Estimates, from a fitted model

For each compound: ML-estimated formation enthalpy [eV atom⁻¹]; ML-estimated characteristic Debye temperature [kelvins]; ML-estimated shear modulus G [GPa]; ML-estimated volume per atom [Å³]; ML-estimated thermal conductivity [W/(m K)]
NiSn2 = -0.24 243 36.6 19.43 52
cubic Ta0.06Nb0.94C0.96 (No. 225) = -0.73 760 204 11.09 51
H4C6O4 = -0.34 276 5.7 10.35 3.58
MnCo2 = -0.12 431 71 12.06 56
TiBi = -0.38 218 38.8 23.6 3.92
rhombohedral Pt8As3 (No. 146) = -0.27 198 40.7 15.56 3.57
RbPrO2 = -2.86 320 41.1 18.94 2.57
HAg (Fm-3m) = 0.19 231 19.1 11.18 4.10
Lu2ZnO4 = -3.27 379 65 13.37 5.7
PrAl3(BO3)4 = -3.17 687 80 9.19 6.1
Hg3Pd = -0.16 128 16.0 19.76 45.8
RbAlH4 (Pnma) = -0.28 235 6.2 17.67 2.53
SrNbI6 = -1.04 111 7.0 39.8 0.56
BaIn2Te4 = -0.89 152 13.5 37.3 0.75
NbVGeO5 = -2.40 461 63 11.83 2.29
MnCu2SO6 = -1.41 369 30.4 11.90 2.43